Machine-learning estimates, not calculations

compound	theory	remark	ideal work of separation (W_sep) [J m⁻²]
P4/mmm NbIr(101)/Fdd2 Y3Ge5(001) junction	surrogate r²SCAN+rVV10	-	3.2
Pm-3m RuAl(110) on Fd-3m LaMg2(111)	surrogate r²SCAN+rVV10	-	3
C2/m TaSb2(001)/Fm-3m Au(111) junction	surrogate r²SCAN+rVV10	-	2.6
Pmn21 Te2SO7(010) on F-43m SiC(110)	surrogate r²SCAN+rVV10	-	1.1
Pbcn Mo2C(010)/P-6m2 WC(11-20) junction	surrogate r²SCAN+rVV10	-	5.7
P4_132 Ta3Al2C(110)/F-43m ZnSe(110) junction	surrogate r²SCAN+rVV10	this method failed a lab check: work of separation	1.7
I4_1/amd ScPO4(100)/I-42m Cu2CdSnS4(103) junction	surrogate r²SCAN+rVV10	-	0.3
R-3m TlBiS2(10-14)/F-43m CdS(110) junction	surrogate r²SCAN+rVV10	-	0.7
Cmcm Pd3S(001)/P6_3/mmc MoS2(0001) junction	surrogate r²SCAN+rVV10	this method failed a lab check: work of separation	1.1
R-3m Bi4Se3(0001) on P63/mmc PdTe(10-10)	surrogate r²SCAN+rVV10	-	0.4
Fm-3m TaC(100)/Fm-3m InTe(111) junction	surrogate r²SCAN+rVV10	-	1
I4/mmm TiAl3(112)/R-3m KPrO2(10-14) junction	surrogate r²SCAN+rVV10	this method failed a lab check: work of separation	0.9
Fm-3m YSe(100)/I-4 ZnIn2Se4(100) junction	surrogate r²SCAN+rVV10	this method failed a lab check: work of separation	1
P4/mmm TiAlN2(001) [rock salt (100)] on Pm-3m TmMg(100)	surrogate r²SCAN+rVV10	-	2.3
Pm-3m LuMg(110)/F-43m TmNiSb(110) junction	surrogate r²SCAN+rVV10	this method failed a lab check: work of separation	2.4
P6/mmm LaZn5(10-10)/P4/nmm LaSF(001) junction	surrogate r²SCAN+rVV10	this method failed a lab check: work of separation	1.2